formula; symmetry; system; method; remark; result
amorphous Zr0.67La0.33O1.12N0.48; -; -; ML-r2SCAN+rVV10; a learned potential made the glass; density 5.75 g/cm³
hexagonal Y3GaO6; P63/mcm; -; ML-GW (G0W0 from r2SCAN); -; predicted band gap 5.44 eV
orthorhombic Y4NiPt3; Pmm2; -; ML-DFT-r2SCAN; -; bulk modulus 103 GPa
In dissolved in Ni at 600 K; -; -; ML-DFT-r2SCAN; -; free energy of segregation to grain boundaries -0.74 eV
In0.5Al0.5As0.5Sb0.5/gallium antimonide interface, (110) orientation, at the in-plane lattice constant of In0.25Al0.75Sb; -; -; ML-HSE06 with spin–orbit coupling; this method failed a lab check; hole barrier from the first layer into the second -0.47 eV
tetragonal In2SbP; P-4m2; -; ML-DFT-r2SCAN; -; bulk modulus 54 GPa
monoclinic AcRhPt3; C2/m; (100)-oriented surface; ML-DFT-r2SCAN; -; surface energy 1.49 J/m2
amorphous Y2O3-Al2O3-SiO2 (molar ratio 51.8:23.7:24.6); -; -; ML-DFT-r2SCAN; a learned potential made the glass; predicted gap with tail states 4.31 eV
Zr3Tc on amorphous HfO2; -; -; ML-DFT-r2SCAN; "a learned potential made the glass; this method failed a lab check"; effective work function 3.50 eV
Ta3Au/silicon(111); -; -; ML-DFT-r2SCAN; -; interface energy 0.49 J/m²
rhombohedral Ba2SrAs; R3m; -; ML-r2SCAN+rVV10; -; plasma frequency 1.04 eV
cubic TiTaNbW; F-43m; (100)-oriented surface; ML-DFT-r2SCAN; -; surface energy 2.59 J/m2
Zn6In4Te9Se3; R32; -; ML-DFT-r2SCAN; -; electronic permittivity by r2SCAN 7.84
cubic Co3ZnAl4; Im-3m; -; ML-r2SCAN, from the Fermi surface; -; mean plasma frequency 4.35 eV
rhombohedral Lu6RuO12; R-3; -; ML-DFT-HSE06; -; predicted band gap 0.41 eV
orthorhombic K2AsH; Cmcm; -; ML-DFT-r2SCAN; -; bulk modulus 13.5 GPa
ScIr/diamond(001); -; -; ML-DFT-r2SCAN; -; interface energy 3.45 J/m²
Ge15TcTe8Se8; P1; -; ML-DFT-r2SCAN; -; shear modulus 19.5 GPa
monoclinic TiNbSbO6; Cc; Sb–Ti antisite pair, charge: 0; ML-r2SCAN+U; -; energy to exchange two nearby atoms 1.79 eV
Ca2SiO4; P21/c; F on O's site, in the growth that favours it most; ML-r2SCAN with HSE06 band edges; further charges may be stable; formation energy with Fermi level in mid gap 0.30 eV
triclinic AgCu2O4; P-1; V_{O}⁰ defect, O-rich chemical potentials; ML-DFT-r2SCAN; -; formation energy 0.80 eV
tetragonal BiSnO2Br; I4mm; (112)-oriented surface; ML-r2SCAN+rVV10; -; surface energy 0.56 J/m2
niobium(110)/corundum-type indium oxide (01−12) interface; -; -; ML-r2SCAN+rVV10 with HSE06 band edges; -; electron barrier -0.65 eV
amorphous HfO2-MgO-TiO2-Ga2O3 (molar ratio 58:29:9.3:3.6); -; -; ML-r2SCAN with HSE06's shift; "a learned potential made the glass; this method failed a lab check"; predicted Tauc gap 4.49 eV